Estimates for ideal, clean interfaces

hexagonal YCu5 (10-10) grown on orthorhombic ZrPtGe (100) by ML-predicted r²SCAN+rVV10 => work of separation 3.25 J/m²
tetragonal Nb5Si3 (110) grown on cubic SnTe (110) by ML-predicted r²SCAN+rVV10 (remark: this method failed a lab check: work of separation) => work of separation 2.5 J/m²
tetragonal SrCu2O2 (101) grown on tetragonal CuBSe2 (101) by ML-predicted r²SCAN+rVV10 => work of separation 1.34 J/m²
P-3m1 PtSe2(0001) on P63/m Sr3GaN3(0001) by ML-predicted r²SCAN+rVV10 (remark: this method failed a lab check: work of separation) => work of separation 0.66 J/m²
D03 LaMg3 (100) grown on fluorite-type PtIn2 (111) by ML-predicted r²SCAN+rVV10 => work of separation 2.04 J/m²
Ti2N (101)/Sn (100) interface by ML-predicted r²SCAN+rVV10 (remark: this method has passed no lab check, and failed one on pairs that react) => work of separation 2.51 J/m²
orthorhombic AlInN2 (110) [wurtzite (10-10)] grown on rhombohedral MoS2 (0001) by ML-predicted r²SCAN+rVV10 => work of separation 0.66 J/m²
tetragonal Nb4O5 (100) grown on cubic YZn (100) by ML-predicted r²SCAN+rVV10 => work of separation 3.35 J/m²
Fd-3m LaPt2(110) on P4132 Nb3Al2C(110) by ML-predicted r²SCAN+rVV10 => work of separation 3.59 J/m²
bcc V (100) grown on rhombohedral KYS2 (0001) by ML-predicted r²SCAN+rVV10 (remark: this method failed a lab check: work of separation) => work of separation 0.26 J/m²
cubic LuMg (111) grown on cubic YB6 (111) by ML-predicted r²SCAN+rVV10 => work of separation 2.06 J/m²
hexagonal Co (10-11) grown on hexagonal Pd2Si (10-10) by ML-predicted r²SCAN+rVV10 => work of separation 3.6 J/m²
hexagonal VB2 (10-12) grown on cubic Mg3NF3 (100) by ML-predicted r²SCAN+rVV10 (remark: this method failed a lab check: work of separation) => work of separation 2.27 J/m²
oP10-CrB4 (101) grown on cubic BaO (100) by ML-predicted r²SCAN+rVV10 (remark: this method failed a lab check: work of separation) => work of separation 0.92 J/m²
hexagonal Pt2Si3 (0001) grown on cubic ZnSe (111)B by ML-predicted r²SCAN+rVV10 (remark: this method failed a lab check: work of separation) => work of separation 1.57 J/m²
cubic Li3Sb (111) grown on tetragonal BaS3 (100) by ML-predicted r²SCAN+rVV10 => work of separation 0.74 J/m²
cubic LaPb3 (110) grown on cubic CoAl (110) by ML-predicted r²SCAN+rVV10 => work of separation 2.02 J/m²
orthorhombic PtGe2 (110) grown on monoclinic Ba2Bi2O5 (10-1) by ML-predicted r²SCAN+rVV10 (remark: this method failed a lab check: work of separation) => work of separation 0.64 J/m²
tetragonal Ta3B2 (110) grown on β′-TaRu (110) by ML-predicted r²SCAN+rVV10 => work of separation 6.54 J/m²
orthorhombic ZnSb (010) grown on trigonal Pr2O2Se (01-11) by ML-predicted r²SCAN+rVV10 => work of separation 0.63 J/m²
rhombohedral RbTmO2 (10-14) grown on cubic C (110) by ML-predicted r²SCAN+rVV10 => work of separation 1.14 J/m²
tetragonal W2B (001) grown on pyrite-type CuS2 (100) by ML-predicted r²SCAN+rVV10 => work of separation 4.7 J/m²
rock-salt TbAs (100) grown on 1:2 ordered perovskite Ba3MgNb2O9 (01-11) by ML-predicted r²SCAN+rVV10 (remark: this method failed a lab check: work of separation) => work of separation 1.9 J/m²
CaCO3 (10−14)/Mo (110) interface by ML-predicted r²SCAN+rVV10 (remark: this method failed a lab check: a work of adhesion's change between two substrates) => work of separation 0.99 J/m²